According to ML-r2SCAN with HSE06 band edges, Se substituting for P (Se(P)) in triclinic MnP4 in P-1, No. 2 (remark: further charges may be stable) has a trap level Et − Ev (0/-1) of 1.45 eV.
According to ML-HSE06 hybrid DFT, monoclinic Cu8O6SrZn in P21/c, No. 14 has a high-frequency dielectric constant ε∞ of 5.21.
At the ML-r2SCAN meta-GGA level, amorphous Si69C31 oxynitride with 37% N (remark: a learned potential made the glass) shows a low-frequency dielectric constant of 5.44.
At the ML-r2SCAN with HSE06 band edges level, Y3Au2 in contact with 6H-SiC(000-1) (remark: this method failed a lab check) shows an Ec − EF at the interface of 1.47 eV.
At the ML-r2SCAN meta-GGA level, the (1 0 1) triclinic Be8N31PSi16Zn8 surface in P1, No. 1 shows a surface formation energy of 2.27 J/m^2.
At the ML-r2SCAN+rVV10 with HSE06 band edges level, the CaF2(111)/ZnTe(110) heterointerface shows a valence band step from the substrate to the film of -5.06 eV.
At the ML-r2SCAN+rVV10 level, a neutral Ag vacancy in AgHg3GaTeS4 in P1 (Ag-rich) shows a formation enthalpy of 0.93 eV.
According to ML-HSE06 hybrid DFT, tetragonal BeCrO6Sb in P42nm, No. 102 has a predicted electronic band gap of 1.47 eV.
According to ML-r2SCAN meta-GGA, tetragonal TiZn3 in I4/mmm, No. 139 has an E_f of -0.21 eV per atom.
According to ML-r2SCAN meta-GGA, trigonal Co2Ga3La12PdY4 in P-3m1, No. 164 has an E_f of -0.25 eV per atom.
According to ML-r2SCAN meta-GGA, a pair of Y_Ni and Ni_Y antisite defects in tetragonal Ni3P4PtY2 in P-4m2, No. 115 (charge: 0) has an E_f (close antisite pair) of 4.06 eV.
According to ML-r2SCAN meta-GGA, tetragonal CuO4Pt in I41md, No. 109 has a predicted electronic band gap of 0.00 eV.
According to ML-r2SCAN meta-GGA, orthorhombic FeGaMg14 in Amm2, No. 38 has a plasma frequency of 4.49 eV.
According to ML-r2SCAN meta-GGA, the (10-11) surface of SrSmZn3GaO7 in P63mc (from the bulk band edges) (remark: 4f levels left out) has an E_vac − E_VBM of 5.22 eV.
At the ML-r2SCAN meta-GGA level, amorphous Ba68Si25Ni7 oxynitride with 15% N (remark: a learned potential made the glass) shows a predicted bandgap with tail states of 2.36 eV.
At the ML-r2SCAN meta-GGA level, rhombohedral Cs3P3Sb4 in R-3c, No. 167 shows a r2SCAN high-frequency relative permittivity of 5.94.